Estimates, from a fitted model

Columns: ML-estimated volume per atom [Å³]; ML-estimated bulk modulus B [GPa]; ML-estimated Debye temperature θ_D [K]; ML-estimated formation enthalpy [eV/atom]
Mn1 N5 Sr6 = 21, 68, 297, -0.82
Y6P2PdO9 = 14.5, 131, 423, -3.29
H3C2BrO = 12.2, 9.5, 217, -0.31
Be6 Ge3 O24 Tb2 Yb6 = 11.0, 169, 511, -3.23
InRu (P31m) = 16.9, 166, 308, -0.06
KAl2Au4 (I4/mcm) = 20, 76, 181, -0.41
Cl8 N1 Sc5 = 21, 39.7, 296, -2.25
Co2 F1 La1 O9 Si3 = 11.8, 114, 510, -2.88
Lu9 Pd31 (P4/m, tetragonal) = 16.3, 158, 284, -0.81
Br2 Cs1 H1 O6 S2 = 19.7, 12.2, 168, -1.38
As2 Er1 Rb1 = 29, 37.8, 198, -0.98
Au1 Cl1 Se4 Sr3 = 27, 42.0, 196, -1.66
NaInF4 = 12.6, 63, 352, -2.87
TiH6C2S2NO8 (P21/c) = 10.6, 23.4, 335, -1.17
Au2Mn2O7 = 11.7, 94, 331, -1.01
Ge2 Ho1 Pt2 = 18.0, 147, 195, -0.90